Machine-learning estimates, not calculations

3C-SiC, Ca diffusing interstitially, +2 charge state
functional: surrogate DFT-r2SCAN
migration barrier: 2.26 eV

zincblende BN, diffusion of B-site Cu via B vacancies, q = -5
functional: ML-estimated DFT-r2SCAN
migration barrier: 2.94 eV